Predictions of a model fitted to DFT for known or invented materials

| Compound | Space group | Theory | Interband ε2 (1.5 eV) |
|---|---|---|---|
| Ca$_{10}$In$_{2}$Ga$_{3}$Ag$_{5}$Rh$_{5}$ | R$\bar{3}$m | ML-r²SCAN | 17.8 |
| BaZrScZnSb$_{4}$ | I4/mmm | ML-r²SCAN | 14.2 |
| CaAu$_{2}$GaAl | P4/nmm | ML-r²SCAN | 22.0 |
| Sc$_{2}$MnGe$_{2}$ | C2/m | ML-r²SCAN | 21.8 |
| La8In2Ge6Ir3Pt4 | P4/mmm | ML-r²SCAN | 21.6 |
| Mg$_{14}$AlSn | Amm2 | ML-r²SCAN | 30.5 |
| La3Ni2Zn2 | C2/m | ML-r²SCAN | 24.5 |
| La$_{24}$Bi$_{15}$As$_{5}$S$_{4}$ | C2/m | ML-r2SCAN+rVV10 | 8.4 |